Surrogate-model predictions

Q: What does ML-estimated r2SCAN+rVV10 give for VRh3(110) [Pm-3m] with a TaN(11-20) [P-6m2] overlayer?
A: The W_sep is 4.09 J m-2.

Q: What does ML-estimated r2SCAN+rVV10 give for RbBr(110) [Fm-3m] with a BaZrO3(110) [Pm-3m] overlayer?
A: The W_sep is 0.5 J m-2.

Q: What does ML-estimated r2SCAN+rVV10 give for Pnna SnWO4(010) on R-3 MgPSe3(0001)?
A: The W_sep is 0.18 J m-2.

Q: What does ML-estimated r2SCAN+rVV10 give for CoSi2(111) [Fm-3m] with a Co(100) [Fm-3m] overlayer?
A: The W_sep is 3.93 J m-2.

Q: What does ML-estimated r2SCAN+rVV10 give for ZnAl2Te4(100) [I-4] with a RuGa2(010) [Fddd] overlayer?
A: The W_sep is 0.92 J m-2.

Q: What does ML-estimated r2SCAN+rVV10 give for La4Ti3O12(01-12) [R-3] with a Tm(0001) [P63/mmc] overlayer (remark: this method failed a lab check: work of separation)?
A: The W_sep is 2.16 J m-2.

Q: What does ML-estimated r2SCAN+rVV10 give for Au(100) [Fm-3m] with a BaMoO3(100) [Pm-3m] overlayer?
A: The W_sep is 1.6 J m-2.

Task: estimate the ML-estimated r2SCAN+rVV10 result for P63/mmc Os(0001) on P42/mnm CrO2(110).
Answer: W_sep 1.79 J m-2

Task: estimate the ML-estimated r2SCAN+rVV10 result for Tl(0001) [P63/mmc] with a LaPb3(100) [Pm-3m] overlayer.
Answer: W_sep 1.11 J m-2

Q: What does ML-estimated r2SCAN+rVV10 give for IrO2(110) [P42/mnm] with an Ir(100) [Fm-3m] overlayer?
A: The W_sep is 2.97 J m-2.

Task: estimate the ML-estimated r2SCAN+rVV10 result for Pm-3m NdHg(110) on R-3m KErTe2(10-14) (remark: this method failed a lab check: work of separation).
Answer: W_sep 1.06 J m-2

Task: estimate the ML-estimated r2SCAN+rVV10 result for Fm-3m Al(100) on Fm-3m InTe(100).
Answer: W_sep 0.81 J m-2

Q: What does ML-estimated r2SCAN+rVV10 give for CdZnTe2(001) [P-4m2] [zincblende (100)] with a RuAl(100) [Pm-3m] overlayer (remark: this method failed a lab check: work of separation)?
A: The W_sep is 2.84 J m-2.

Q: What does ML-estimated r2SCAN+rVV10 give for ZrB12(100) [Fm-3m] with a LaS(100) [Fm-3m] overlayer?
A: The W_sep is 2.07 J m-2.

Task: estimate the ML-estimated r2SCAN+rVV10 result for TaRu(101) [P4/mmm] with a NiSi(001) [Pnma] overlayer.
Answer: W_sep 4.14 J m-2

Task: estimate the ML-estimated r2SCAN+rVV10 result for I4/m Nb5Se4(100) on F-43m GaP(110) (remark: this method failed a lab check: work of separation).
Answer: W_sep 0.41 J m-2